Estimates from a network trained on simulations (not calculations)

[ML-r²SCAN+U] CaFeSe2O6 (C2/c) (remark: without LO-TO splitting): maximum zone-center phonon frequency (no LO-TO splitting) = 830 cm-1
[ML-r²SCANh] Tb2CaTiO6 (P21/c) (remark: without LO-TO splitting): maximum zone-center phonon frequency (no LO-TO splitting) = 701 cm-1
[ML-r²SCAN] GaSbO4 (C2221) (remark: without LO-TO splitting): maximum zone-center phonon frequency (no LO-TO splitting) = 855 cm-1
[ML-r²SCAN] Co4Ge3Si (P21/m) (remark: without LO-TO splitting): maximum zone-center phonon frequency (no LO-TO splitting) = 391 cm-1
[ML-r²SCAN] Ti2SnO6 (C2/c) (remark: without LO-TO splitting): maximum zone-center phonon frequency (no LO-TO splitting) = 809 cm-1
[ML-r²SCAN] AlAg12Sb3S12 (R3c) (remark: without LO-TO splitting): maximum zone-center phonon frequency (no LO-TO splitting) = 409 cm-1
[ML-r²SCAN] BaAlGeF (P4/nmm) (remark: without LO-TO splitting): maximum zone-center phonon frequency (no LO-TO splitting) = 328 cm-1
[ML-HSE] KDyPdS3 (C2/m) (remark: without LO-TO splitting): maximum zone-center phonon frequency (no LO-TO splitting) = 369 cm-1
[ML-PBEsol+U] SbB2O3F3 (C2) (remark: without LO-TO splitting): maximum zone-center phonon frequency (no LO-TO splitting) = 1284 cm-1
[ML-r²SCAN+rVV10] P12H12Br2ZnN2O2 (P-1) (remark: without LO-TO splitting): maximum zone-center phonon frequency (no LO-TO splitting) = 2955 cm-1
[ML-GGA-PBEsol] MoSe3 (Pbcn) (remark: without LO-TO splitting): maximum zone-center phonon frequency (no LO-TO splitting) = 325 cm-1
[ML-r²SCAN] Pt2NiIn (P4/mmm) (remark: without LO-TO splitting): maximum zone-center phonon frequency (no LO-TO splitting) = 210 cm-1
[ML-HSE] Na2LiAc4Sc8Pt3O24 (R3) (remark: without LO-TO splitting): maximum zone-center phonon frequency (no LO-TO splitting) = 733 cm-1
[ML-r²SCAN] Ca3Cu2MoO5 (P-31m) (remark: without LO-TO splitting): maximum zone-center phonon frequency (no LO-TO splitting) = 675 cm-1
[ML-r²SCAN] NbMn3 (Pm-3m) (remark: without LO-TO splitting): maximum zone-center phonon frequency (no LO-TO splitting) = 246 cm-1
[ML-r²SCAN] BaSr7Sb4S2 (P-1) (remark: without LO-TO splitting): maximum zone-center phonon frequency (no LO-TO splitting) = 234 cm-1
[ML-r²SCAN] YScGe (Pnma) (remark: without LO-TO splitting): maximum zone-center phonon frequency (no LO-TO splitting) = 238 cm-1
[ML-r²SCAN+rVV10] Y2Se2S (Cmc21) (remark: without LO-TO splitting): maximum zone-center phonon frequency (no LO-TO splitting) = 310 cm-1
[ML-r²SCAN+rVV10] HgCdBe2Se4 (Pnnm) (remark: without LO-TO splitting): maximum zone-center phonon frequency (no LO-TO splitting) = 531 cm-1
[ML-r²SCAN] Sr2BiYS5 (C2221) (remark: without LO-TO splitting): maximum zone-center phonon frequency (no LO-TO splitting) = 326 cm-1
[ML-r²SCAN+rVV10] Ba3TeO2 (Cc) (remark: without LO-TO splitting): maximum zone-center phonon frequency (no LO-TO splitting) = 377 cm-1
[ML-r²SCAN] MgZr6ZnC4N4 (Pnnm) (remark: without LO-TO splitting): maximum zone-center phonon frequency (no LO-TO splitting) = 760 cm-1
[ML-r²SCAN] PtIn2 (Fm-3m) (remark: without LO-TO splitting): maximum zone-center phonon frequency (no LO-TO splitting) = 141 cm-1
[ML-r²SCAN] Ta12CoGe3 (Pm-3m) (remark: without LO-TO splitting): maximum zone-center phonon frequency (no LO-TO splitting) = 237 cm-1